Within ML-r2SCAN+D3, amorphous Sb23Ge17Te51S9 (remark: a learned potential made the glass) is found to have an energy of formation of -0.01 eV per atom.
The (0001) surface of SrMgBi2N [R-3m] was studied in ML-vdW-DF-cx, where its E_vac − E_F equals 4.22 eV.
The (110) facet of F3Ir [No. 223] was studied in ML-r2SCAN+rVV10, where its E_surf equals 1.00 J m⁻².
Within ML-DFT (r2SCAN), C2CuMn4Rh [No. 187] is found to have a formation energy of -0.04 eV per atom.
Within ML-r2SCAN+U, BiCrGeO5 [No. 65] (at 300 K) is found to have a lattice contribution to thermal conductivity in the isotopically pure limit of 7.7 W/(m·K).
Within ML-DFT (r2SCAN), N5TiZr4 [No. 166] is found to have a formation energy of -1.91 eV per atom.
Within ML-r2SCAN+U, Na2O8P2W [No. 14] is found to have a m_h of 8.5 m_0.
Within ML-r2SCAN+rVV10, palmierite-type Ba3O8V2 is found to have an isotopically pure average lattice thermal conductivity at 300 K (r2SCAN, BTE) of 1.23 W/(m·K).
Within ML-DFT (r2SCAN), Al3MoSiV [No. 5] is found to have a plasma frequency of 2.54 eV.
the chalcopyrite AgGaTe2(103)/tetragonal ZrO2(101) interface was studied in ML-r2SCAN+rVV10 (remark: this method failed a lab check), where its work of separation W_sep equals 0.55 J m⁻².
monolayer ZrS2 on As(0001) was studied in ML-r2SCAN+rVV10 with HSE06 band edges (remark: this method failed a lab check), where its n-SBH equals 0.26 eV.
Within an ML model of the study of adsorption in HSE06+D4 (starting from r2SCAN+rVV10's structures), the (41-1) facet of Ca3Ga10Mn2Rh3 [No. 3] is found to have an E_ads of CO (HSE06+D4) of -1.67 eV.